Estimates for ideal, clean interfaces

crystal  theory  work of separation [J/m²]
ruthenium disulfide (100)/tungsten disulfide (0001) stack  surrogate r²SCAN+rVV10  0.38
InGaSb₂ (001) [zincblende (100)]/Na₂PtO₂ (010) stack  surrogate r²SCAN+rVV10  0.87
Cr₃C (010)/Ni₂In₃ (0001) stack  surrogate r²SCAN+rVV10  3.58
Fd-3m Ge(111) on Fm-3m TbN(100)  surrogate r²SCAN+rVV10  1.33